Estimates, from a fitted model

For each compound: ML-estimated highest phonon frequency [cm⁻¹]; ML-estimated H_V [GPa]; ML-estimated volume per atom [Å³]; ML-estimated Debye temperature Θ_D [K]; ML-estimated thermal conductivity [W/(m K)]
Mn2ZnSi2O7 is 1000 7.1 11.7 520 2.54
PtCu4Sb2 is 220 3.68 15.9 230 19.2
Fe2AsN is 610 6.4 11.3 420 5.6
AlS is 480 2.46 21 320 11.6
DyO2 is 780 7.7 12.6 420 5.2
GaPF6 [R-3] is 840 2.77 13.9 240 2.44
Mg0.22Cu0.78O is 580 6.1 10.0 450 5.7
DySbO4 [I41/amd] is 800 6.0 13.4 400 7.4
Fe(SH)2 is 2400 1.96 14.5 290 3.55
ErMgO3 is 650 9.0 11.4 500 4.88
BiTa0.1B2.9O6 is 1500 4.80 11.5 350 2.73
LiBr0.22Cl0.78 is 230 0.340 18.2 350 1.86
MnTaCl7 is 400 1.24 25 170 1.09
Ho2V2Si3 is 420 8.2 17.3 420 3.58
InP0.9Sb0.1 [F-43m] is 320 4.52 26 290 14.6
Ho2Mg2O5 is 670 9.9 11.8 490 3.35
Cd3Tb2MoO9 is 750 6.6 13.3 370 1.60
Sr3Nb2ZnO9 is 820 8.7 12.9 400 2.09
H4SeNCO is 3300 0.96 10.7 250 1.62
CsAuO5 is 1000 1.77 18.6 150 1.32
TaSnAs is 250 4.41 19.2 300 9.0
Cs2NiS2 is 430 1.36 33 150 1.02
PFeMoO7 is 1200 5.0 13.5 390 3.05
Al2TeO4 [Pnma] is 890 8.6 13.3 470 3.70
BiIH4O4 is 2700 1.20 13.0 220 0.87
NaH3Si5IN2O2 is 2100 3.76 17.4 320 2.39
GdCuO3 [Pnma] is 590 7.1 11.3 420 5.5
Cs2GaCoF7 is 560 2.65 17.0 270 1.26
Ag0.009MnNa0.021O2 is 760 11.0 10.0 600 12.3
SrGaGeH is 1100 4.27 19.6 330 4.12
Ga2Cd2S5 is 430 2.36 22 250 2.13
Cs3Fe3P4H2O17 is 1800 5.6 14.0 370 2.49